Machine-learning estimates for known or invented materials (not first-principles results).

At the ML-r2SCAN level, Bi₄Au₃Dy₃ [Pmm2] shows an IIR of the strongest band of 308 km/mol.
At the ML-r²SCAN+rVV10 and r²SCAN level, MgSe [Pnma] shows an IIR of the strongest band of 181 km/mol.